In4SrO6 (130) in No. 63 by ML-BEEF-vdW, on RPBE's structures -> adsorption energy of OH by BEEF-vdW -0.01 eV
MoB contact on ZnSe(110) by ML-r2SCAN -> interface energy 2.03 J/m²
MnY2CaO5 in No. 146 by ML-PBE0 -> formation energy -3.11 eV per atom
a-Si0.51Al0.38Ca0.11O0.68N0.68 by ML-r²SCAN+rVV10 (remark: a learned potential made the glass) -> density 2.94 g/cm³
Y5BiTe4 in Immm by ML-r²SCAN+rVV10 -> bulk modulus 67 GPa
LaPS in No. 62, iodine-for-sulfur substitution by ML-HSE06 (remark: further charges may be stable) -> transition level above valence band (+1/0) 0.74 eV
a-Ni32Si62As6 by ML-r²SCAN with HSE06's shift (remark: a learned potential made the glass; this method failed a lab check) -> predicted Tauc gap 2.04 eV
Ni3Mn in No. 221 by ML-r2SCAN -> mean linear thermal expansion at 300 K 11.2 ppm/K